# Machine-learning estimates (not simulated directly)

[ML-r²SCAN+rVV10 and r²SCAN] Ag7S6Ta in #4: highest shear-mode piezoelectric charge coefficient = 26 pC/N